Estimates from a network trained on simulations for known or invented materials (not first-principles results).

[ML-r2SCAN] Tl solute in Ru at 500 K: grain boundary segregation free energy = -0.98 eV
[ML-r2SCAN] O in Pt at 750 K: grain boundary segregation free energy = -0.48 eV
[ML-r2SCAN] Ir solute in Pt at 700 K: grain boundary segregation free energy = 0.05 eV
[ML-r2SCAN] O in Cu at 650 K: grain boundary segregation free energy = -0.83 eV
[ML-r2SCAN] K impurity in HCP Co at T = 450 K: grain boundary segregation free energy = -1.76 eV
[ML-r2SCAN] Y solute in Cu at 750 K: grain boundary segregation free energy = -1.42 eV
[ML-r2SCAN] Na solute in Ag at 450 K: grain boundary segregation free energy = -0.28 eV
[ML-r2SCAN] Cd in Ni at 800 K: grain boundary segregation free energy = -0.72 eV
[ML-r2SCAN] Cl solute in Au at 800 K: grain boundary segregation free energy = -0.51 eV
[ML-r2SCAN] Tc solute in Al at 500 K: grain boundary segregation free energy = -0.28 eV
[ML-r2SCAN] Sn in Mo at 600 K: grain boundary segregation free energy = -0.92 eV
[ML-r2SCAN] Te impurity in HCP Co at T = 900 K: grain boundary segregation free energy = -0.75 eV